compound; symmetry; functional; electron effective mass m* [m_0]
MgBa2Cl6; P2_12_12_1; ML-r2SCAN+rVV10; 0.89
Al6Cs2P2Te7; C2/m; ML-r2SCAN+rVV10; 0.46
CsNaSi2O5; Pna21; ML-DFT-r2SCAN; 0.46
Hg7SnS12; P4_122; ML-r2SCAN+rVV10; 0.213
GaSeF; Pm; ML-r2SCAN+rVV10; 0.31
ThSr2Li2S5; C2/m; ML-r2SCAN+rVV10; 0.64
Tl2Ge2Se5; C2/c; ML-r2SCAN+rVV10; 0.82
LiSrKO7; P-1; ML-DFT-r2SCAN; 7.9
Ba5Si2N6; P1; ML-DFT-r2SCAN; 0.83
Nb4Sr3O8Te; C2/m; ML-DFT-r2SCAN; 1.71
ScRb3Si2O7; P6_3/mmc; ML-DFT-r2SCAN; 0.63
CaGe2I6; C2/m; ML-r2SCAN+rVV10; 0.46
CaEuO2H2Br2; P3m1; ML-DFT-r2SCAN; 0.39
Cu3ThLaBaSb4; I2_12_12_1; ML-r2SCAN+rVV10; 0.36
BaGeN2; Pmc21; ML-HSE06 with spin-orbit coupling where it matters, over all directions; 0.35
NpCeSr2P4; P2/m; ML-r2SCAN+rVV10; 13.2